Machine-learned estimates follow: all values approximate what the named method would give, and none is a calculation or measurement. Some random noise has been added.

Estimated pairing energy (positive = bound) for neutral pair from neutral constituents for the boron–tungsten complex (Bᵢ–Wᵢ) in cubic GaAs (ML-predicted HSE): about 2.24 eV.
The E$_{bind}$ (neutral pair from neutral constituents, positive = bound) obtained with ML-predicted HSE for C$_{Si}$-Co$_{i}$ in hafnon (HfSiO$_{4}$) is 1.3 eV.
For Fe_Ga–Ta_Ga in cubic GaAs, the binding energy for neutral pair from neutral constituents (positive if bound) expected from ML-predicted HSE is 1.1 eV.
ML-predicted HSE predicts the binding energy of the complex for neutral pair from neutral constituents (positive if bound) for oxygen-site hydrogen paired with oxygen-site silicon in antiferrodistortive strontium titanate to be -0.3 eV.
Based on ML-predicted HSE, the binding energy of the complex (neutral defects, energy released on pairing) for interstitial Mn next to interstitial Pd in zinc-blende GaSb (F-43m) is estimated at 0.65 eV.
For the nearest-neighbour configuration of an extra Mn atom on the monolayer and a single Te atom replacing Se in ML WSe2, the ML-predicted HSE binding energy (drop in energy from two distant neutral defects to one neutral pair) is about 1.7 eV.
The ML-predicted HSE result for the binding energy (positive if they attract) (between neutral defects) of Cd at the Hf position next to Be at the Hf position (CdHf–BeHf) in monoclinic ordered Hf0.5Zr0.5O2 (Pc, #7, an ordered alloy) is 0.0 eV.
Based on ML-predicted HSE, the complex binding energy (neutral pair from neutral constituents, isolated defects minus complex) for the (Li_i + Nb_i) complex in MgO is estimated at about 1.4 eV.
In ML-predicted HSE, the binding energy E_b for neutral defects (positive means attraction) associated with a nearest-neighbor Ag_i–F_i pair in rock-salt magnesia is 5.8 eV.
The ML-predicted HSE number for the neutral-state binding energy of a pair of adjacent defects in ML MoTe2 comprising the C-on-Te substitution and a single N atom replacing Mo is 1.6 eV.
ML-predicted HSE predicts the pairing energy for neutral pair from neutral constituents (positive = bound) for a Mg–Ag defect pair (Mg_Ge–Ag_i) in α-quartz GeO2 to be 4.9 eV.
In the case of Ru at an interstitial site neighboring an As-on-N substitution (Ru_i–As_N) in h-boron nitride, the binding energy (positive if they attract) (between neutral defects) from ML-predicted HSE is 0.82 eV.
Applied to the (Na_i + Sb_S) complex in zinc-blende ZnS, ML-predicted HSE gives the complex binding energy (neutral pair from neutral constituents, positive means attraction) as 2.70 eV.
ML-predicted HSE | Si on O's site next to interstitial O in alpha-SnO (P4/nmm) | binding energy (positive if they attract) (between neutral defects) | 1.3 eV
The E_b (neutral pair from neutral constituents, energy released on pairing) that ML-predicted HSE assigns to a nearest-neighbor Bi_O–Si_Ga pair in indium gallium zinc oxide InGaZnO4 (P2/m, an ordered alloy) is about 0.9 eV.
